# Surrogate-model predictions for materials that may not exist (not calculations)

Tb3GaP3S3N7 [P-1] by ML-r²SCAN+rVV10 (remark: 4f levels left out) -> predicted hydrostatic deformation potential of the lowest direct gap (dE/d ln V) -0.9 eV
Cu2GeSiS4 [I-4], Si on S's site by ML-HSE06 (remark: further charges may be stable) -> transition level ε(0/+) measured down from the CBM 1.7 eV
LaNi6Sn3Se4 [Pmc21, orthorhombic] by ML-r2SCAN -> bandwidth of hyperbolic dispersion 0.00 eV
Ge13As7Te72Se8 glass by ML-r²SCAN+rVV10 (remark: a learned potential made the glass) -> average coordination number 2
Y4PtSe3 [I4/mmm, tetragonal] by ML-r2SCAN -> inverse volume compressibility 76 GPa
AlInSn2P4N10 [Pna21] by ML-r2SCAN -> e⁻ polaron binding energy 131 meV
Cd3NiPd6O16 [C2/m, monoclinic] by ML-PBEsol+U -> ε_ion 4.0
La3Pd2Ni9 [Immm, orthorhombic] by ML-r2SCAN -> inverse volume compressibility 122 GPa
K3HgO(CO3)(O2)2 [Cm, monoclinic] by ML-r2SCAN -> maximum thickness-mode electromechanical coupling coefficient k_t² 1.7 %
RuCo4In [P3m1, trigonal] by ML-r2SCAN -> bare conduction-electron plasma energy E_p 4.3 eV
Hg2Al2S5 [P-3m1, trigonal] by ML-r²SCAN+rVV10 -> transverse sound velocity 1.7 km/s
SrTh(PO4)2 [C2, monoclinic] by ML-r2SCAN -> energy of cohesion 6.3 eV/atom
Na3Ga2(BO3)3 [P-1, triclinic] by ML-r2SCAN -> hole density-of-states effective mass 15 m0
92.3Ga2O3–7.7ZnO glass (mol%) by ML-r²SCAN with HSE06's shift (remark: a learned potential made the glass; this method failed a lab check) -> index of refraction at 633 nm 1.89
BaF2(111) covered by AlTi4N3(0001) by ML-r²SCAN+rVV10 with HSE06 band edges (remark: this method failed a lab check) -> Schottky barrier Φ_p 7.1 eV
Ba3Sr3Sb4P2 [P-62m, hexagonal] by ML-r²SCAN+rVV10 -> Poisson's coefficient ν 0.27